ML-r2SCAN gives amorphous zirconium strontium tantalum yttrium oxide (Sr/(Zr+Sr+Ta+Y) = 0.26, Ta/(Zr+Sr+Ta+Y) = 0.25, Y/(Zr+Sr+Ta+Y) = 0.09) (remark: a learned potential made the glass) a low-frequency dielectric constant of 18.3. ML-r2SCAN+rVV10 with HSE06 band edges gives orthorhombic CuSbS2(001) deposited on cubic ZrO2(110) a valence band step from ZrO2 to CuSbS2 of 2.10 eV. ML-r2SCAN+rVV10 with HSE06 band edges gives hexagonal K3As(0001) deposited on rhombohedral CrGeTe3(0001) a valence band step from CrGeTe3 to K3As of 0.22 eV. an ML model of a learned potential gives a-S-Si (21 at.% Si, balance S) a volumetric mass density of 1.79 g/cc. ML-r2SCAN+rVV10 gives amorphous Zn40In40Zr20 oxide (remark: a learned potential made the glass) a formation energy relative to the pure elements of -2.14 eV per atom. ML-r2SCAN gives the (As_Sc + Sc_As) defect complex in tetragonal Sc11As10 (I4/mmm, #139) (charge: 0) a defect formation energy E_form of a closely spaced antisite pair of 6.69 eV. ML-r2SCAN gives a hexagonal HoErTaCu2Ge(20-25) slab (P6_3mc, #186) a WF of 3.50 eV. ML-r2SCAN+rVV10 gives a film of zinc-blende ZnTe(111)A on cubic BaF2(111) (remark: this method failed a lab check) a separation work of 0.52 J/m^2. ML-r2SCAN with HSE06's shift predicts that amorphous Al46Hf42Si12 oxide (remark: a learned potential made the glass; this method failed a lab check) has an estimated Tauc gap energy ET of 5.86 eV. ML-r2SCAN, quasi-harmonic to first order gives orthorhombic Rh3Sb (Pmmn, #59) a r²SCAN orientation-averaged coefficient of linear thermal expansion at 300 K of 10.5 10⁻⁶/K. ML-r2SCAN with HSE06 band edges predicts that a ScNi contact to AlGaN2(000-1) (remark: this method failed a lab check) has a Schottky barrier Φn of 1.13 eV. an ML model of a learned potential gives amorphous Al60Si21Sr19 oxide a volumetric mass density of 3.07 g/cc. ML-r2SCAN predicts that tetragonal Ta2Nb2Si3O16 (P4_2/mbc, #135) has an electron effective mass of 1.82 m₀. an ML model of a dielectric-dependent hybrid with spin–orbit coupling gives SrHf0.75Zr0.25O3/CaZrO3 grown on Sr0.5Pb0.5Zr0.5Hf0.5O3(001) (remark: this method failed a lab check) a conduction band step from SrZr0.25Hf0.75O3 to CaZrO3 of -0.19 eV. ML-r2SCAN predicts that tetragonal Li3Ag6Mg (I4/mcm, #140) has a modulus of rigidity (G) of 20.2 GPa. ML-r2SCAN gives monoclinic Li4SeO5 (C2/c, #15) an εs of 7.9. ML-r2SCAN+rVV10 predicts that triclinic Y6PdBr10 (P-1, #2) has an electron effective mass of 1.42 m₀. ML-r2SCAN+rVV10 gives P4/nmm PrOI(001) on C2/c Ba2ZnO3(001) (remark: this method failed a lab check) a separation work of 0.28 J/m^2. an ML model of a dielectric-dependent hybrid with spin–orbit coupling predicts that β-Ga1.25Al0.75O3/β-Al0.5In0.25Ga1.25O3 grown on β-Al0.25Ga1.75O3(010) (remark: this method failed a lab check) has a valence band step from β-Al0.5In0.25Ga1.25O3 to β-Al0.75Ga1.25O3 of -0.09 eV. ML-r2SCAN predicts that the (In_Si + Si_In) defect complex in tetragonal Fe2InSi (P4/mmm, #123) (charge: 0) has a defect formation energy E_form of a closely spaced antisite pair of 0.21 eV. ML-HSE06 gives Mg3Be2Se2O9 (R3) an estimated VBM–CBM gap of 5.72 eV. ML-r2SCAN predicts that a-SiScON (26.2 at.% Si, 9.7 at.% Sc, 58.3 at.% O and 5.8 at.% N) (remark: a learned potential made the glass) has an estimated bandgap energy with band tails included of 3.67 eV. ML-r2SCAN+rVV10 predicts that the NiThBr6 bilayer (remark: this method failed a lab check) has an interfacial work of separation of 0.228 J/m^2. ML-r2SCAN+rVV10 gives triclinic Al6Tl6Hg5Se7S2 (P-1, #2) a modulus of rigidity (G) of 8.9 GPa. ML-r2SCAN+rVV10 with HSE06 band edges predicts that orthorhombic Rh2S3(100) deposited on hexagonal ZnO(11-20) has a valence band step from ZnO to Rh2S3 of 1.59 eV. ML-r2SCAN+rVV10 gives NaTbZnSe3 (P21) (temperature: 300) a r2SCAN-BTE orientationally averaged lattice thermal conductivity at 300 K in the isotopically pure limit of 1.22 W/m·K. ML-r2SCAN+rVV10 predicts that Au(111) on a C49-type TiSi2(010) substrate (remark: this method failed a lab check) has an ideal work of separation (W_sep) of 2.59 J/m^2. ML-r2SCAN predicts that a neutral O vacancy in TaBe9GaB2Pb2O18 (Pmc21) (O-rich) has an E_form of 5.71 eV. ML-r2SCAN+rVV10 predicts that Fm-3m TiN(100) on C2/m In2Ge2O7(010) (remark: this method failed a lab check) has a separation work of 1.76 J/m^2. ML-r2SCAN gives a tetragonal C5In2Ga(211) slab (I4/mcm, #140) a WF of 3.96 eV. ML-r2SCAN with HSE06 band edges predicts that substitutional nitrogen on the oxygen site (N_O) in orthorhombic Ba2Nb2O7 (Cmc2_1, #36) (at the chemical potential limit most favorable to the defect) (remark: further charges may be stable) has a formation energy with the Fermi level at midgap of 2.27 eV. ML-r2SCAN+U and HSE06 gives tetragonal CeGeO4 (cerium(IV) germanate) (I4_1/amd, #141) an electronic contribution to the dielectric constant of 4.59.